Output of a DFT surrogate for materials that may not exist (not first-principles results)

Calculations on the cubic Li<sub>3</sub>Sb (111)/monoclinic GdTaO<sub>4</sub> (001) interface with ML-r2SCAN+rVV10 with HSE06 band edges (remark: 4f levels left out) yield a valence offset (film less substrate) of 5.11 eV.